ML-r2SCAN+rVV10 gives C24H20O10S2 (P-1) an elastic stiffness C66 of 7.2 GPa.
ML-DFT-r2SCAN gives Ca4La6Mg5Ga20Pt15 (P-4m2) an elastic stiffness C66 of 35.9 GPa.